Machine-learning estimates, not calculations

Task: estimate the ML-predicted r²SCAN+rVV10 result for I4/mcm Nb5Si3(101) on P-6m2 WC(11-20).
Answer: separation work 5.13 J/m²

Q: What does ML-predicted r²SCAN+rVV10 give for Ama2 Sr2GeSe4(100) on Fddd Sc2S3(001)?
A: The separation work is 0.66 J/m².

Task: estimate the ML-predicted r²SCAN+rVV10 result for Pnma Ir3Si4(100) on I41/a CaZnF4(001) (remark: this method failed a lab check: work of separation).
Answer: separation work 1.09 J/m²

Q: What does ML-predicted r²SCAN+rVV10 give for P4/mmm NbRu(110) on P42/mnm TiO2(110) (remark: this method failed a lab check: work of separation)?
A: The separation work is 2.67 J/m².